Estimates, from a fitted model

# ML-estimated enthalpy of formation [eV/atom]; ML-estimated mean atomic volume [Å³]
Pu5Cd3 | -0.26, 26.2
ThSSeO₇ | -2.2, 14.30
U₅Mg₃Se₂O₂₄ | -2.7, 15.10
ThSr₉Ge₅O₂₁ | -2.9, 15.54
PoTe₂ | -0.04, 35.0
PaI₅ | -1.0, 43.4
NpBr₅ | -1.3, 33.4
UGeS₄ | -1.1, 23.1
PuSe2O6 | -1.8, 15.08
NaPoCl3 | -1.2, 28.3
AcF₃ (actinium(III) fluoride) | -4.4, 15.34
In₂Th | -0.42, 27.0
AlU₂ | -0.15, 20.6
ThZr2O6 | -3.9, 12.94
U₂NdO₈ | -3.4, 15.40
PuSm₃SrB₃O₁₂ | -3.4, 12.46
ThAsS (#139) | -1.7, 22.4
K₂Se₇U₂ | -1.3, 28.9
PuSeO | -2.6, 18.62
Ag₃TcU₃O₁₄ | -2.3, 14.49
RuTh | -0.51, 22.3
PaO13 | -0.65, 15.38
Cs₂Se₇U₂ | -1.4, 32.3
SnTh₂ | -0.56, 30.6
CaUO₄ (calcium monouranate) | -3.4, 13.30
UCd2 | -0.07, 23.4
PuS₂ (plutonium disulfide) | -1.9, 20.7
Pu₅Ge₃ | -0.70, 23.8
Np₂Li₄Se₇ | -1.4, 22.7
Pb₃Pt₁₀PuTm₂ | -0.78, 18.80